ML estimates for real and hypothetical materials (not simulated directly)

According to ML-r2SCAN+rVV10, Bi(0001) on Ni2Si(100) (Co2Si structure) (remark: this method failed a lab check) has a work of separation of 1.37 J/m².

At the ML-r2SCAN+rVV10 level, the Rh(001)–HfC(110) interface (remark: this method failed a lab check) shows a work of separation of 5.24 J/m².

According to ML-r2SCAN+rVV10, the Co(0001)–Li2SiO3(100) interface (remark: this method failed a lab check) has a work of separation of 0.56 J/m².

According to ML-r2SCAN+rVV10, CuAu(101) on ZrO2(110) (polar orthorhombic hafnia structure) (remark: this method failed a lab check) has a work of separation of 1.18 J/m².

According to ML-r2SCAN+rVV10, the Cu3Au(111)–MoC(10−10) interface (remark: this method failed a lab check) has a work of separation of 3.25 J/m².

According to ML-r2SCAN+rVV10, the Pt(001)–ZnTiO3(10−14) interface (remark: this method failed a lab check) has a work of separation of 1.27 J/m².

At the ML-r2SCAN+rVV10 level, the In(101)–LiCl(110) interface (remark: this method failed a lab check) shows a work of separation of 0.30 J/m².

According to ML-r2SCAN+rVV10, the W(110)–Ti-terminated PbTiO3(100) interface (remark: this method failed a lab check) has a work of separation of 2.28 J/m².

According to ML-r2SCAN+rVV10, the Pb(111)–RhSi(110) interface (remark: this method failed a lab check) has a work of separation of 1.35 J/m².

At the ML-r2SCAN+rVV10 level, the Sn(100)–SnO2-terminated BaSnO3(001) interface (remark: this method failed a lab check) shows a work of separation of 1.05 J/m².

At the ML-r2SCAN+rVV10 level, the Tl(0001)–InTaO4(010) interface (remark: this method failed a lab check) shows a work of separation of 0.74 J/m².

At the ML-r2SCAN+rVV10 level, Li(110) on Sr-ended SrZrO3(010) (orthorhombic perovskite structure) (remark: this method failed a lab check) shows a work of separation of 0.91 J/m².

According to ML-r2SCAN+rVV10, the Os(0001)–Li3PO4(110) interface (remark: this method failed a lab check) has a work of separation of 0.67 J/m².

At the ML-r2SCAN+rVV10 level, the CuAu(101)–Sr2TiO4(001) interface (remark: this method failed a lab check) shows a work of separation of 0.92 J/m².

At the ML-r2SCAN+rVV10 level, the Cr(110)–Si-terminated Ti3SiC2(0001) interface (remark: this method failed a lab check) shows a work of separation of 4.18 J/m².

At the ML-r2SCAN+rVV10 level, Pt3Sn(111) on Mo2C(111) (ζ-Fe2N structure) (remark: this method failed a lab check) shows a work of separation of 3.48 J/m².